A fitted model's guesses

Q: What does ML-r²SCAN+rVV10 give for Sb2O3(SO4)2 (space group R32, No. 155)?
A: The average electron effective mass is 0.59 m0.

Q: What does ML-DFT (r2SCAN) give for a Rb2CdCl4(031) slab (space group Imma, No. 74)?
A: The ionisation energy is 6.56 eV.